Values estimated by a neural network (not first-principles results).

CuMn2Cr2NbGa8 in Imm2, #44 / ML-r2SCAN meta-GGA / volume: 15.2 Å³ per atom